Estimated by a model fitted to DFT

D8m V5Si3(110) with an orthorhombic Cu3Sn(001) overlayer by ML-r2SCAN+rVV10 -> W_sep 3.08 J/m2
P63/mmc Ti(10-10) on Fm-3m Co2MnSi(110) by ML-r2SCAN+rVV10 -> W_sep 4.55 J/m2
cubic SrTiO3(110) with a MAX-phase Ti2GaN(0001) overlayer by ML-r2SCAN+rVV10 (remark: this method failed a lab check: work of separation) -> W_sep 2.85 J/m2
Cmcm CrB(111) on P6222 NbGe2(10-10) by ML-r2SCAN+rVV10 -> W_sep 3.54 J/m2